Al1 O6 Sr1 Te1 (P-31c) / ML-DFT (r2SCAN) / shear modulus 41.2 GPa
TlSeO3 (P21/c) / ML-DFT (r2SCAN) / shear modulus 9.8 GPa
Ir2 Sc3 Y1 (Pmc21) / ML-DFT (r2SCAN) / shear modulus 23.1 GPa
Pd1 Ti2 V2 (Pc) / ML-DFT (r2SCAN) / shear modulus 54 GPa